A fitted model's guesses.

We ran ML-HSE06+SOC on Al₀.₉₃₇₅Ga₀.₀₆₂₅As₀.₄₃₇₅Sb₀.₅₆₂₅/InAlSb (In fraction 0.375), (001) orientation, at the in-plane lattice constant of InAs (remark: this method failed a lab check) and found that its electron barrier from the first layer into the second is 0.27 eV.

We ran ML-HSE06+SOC on InAlP (In fraction 0.9375)/ZnTe, (110) orientation, at the in-plane lattice constant of GaAs₀.₄₃₇₅Sb₀.₅₆₂₅ (remark: this method failed a lab check) and found that its electron barrier from the first layer into the second is 1.07 eV.

When In₀.₁₈₇₅Al₀.₆₂₅Ga₀.₁₈₇₅N/InAlN (In fraction 0.0625), (101̄0) orientation, at the in-plane lattice constant of Al₀.₁₈₇₅Ga₀.₈₁₂₅N is calculated with ML-HSE06+SOC (remark: this method failed a lab check), the electron barrier from the first layer into the second is 0.75 eV.

We ran ML-HSE06+SOC on ZnSeTe (Te fraction 0.5625)/ZnTe, (110) orientation, at the in-plane lattice constant of InP (remark: this method failed a lab check) and found that its electron barrier from the first layer into the second is 0.50 eV.